Crystal  Symmetry  System  Functional  Remark  Energy of defect formation with the Fermi level at the gap centre [eV]
ZnS  P3m1  N on S's site, in the growth that favours it most  ML-r2SCAN with HSE06 band edges  further charges may be stable  1.48
Ca2CoPoO6  P21/c  Ca on Po's site, in the growth that favours it most  ML-r2SCAN with HSE06 band edges  further charges may be stable  2.83
Zn₂SnO₄  Imma  Cl at the O position, in the growth that favours it most  ML-r2SCAN with HSE06 band edges  further charges may be stable  0.28
Ba₂BiO₄  P1  F at the O position, in the growth that favours it most  ML-r2SCAN with HSE06 band edges  further charges may be stable  0.64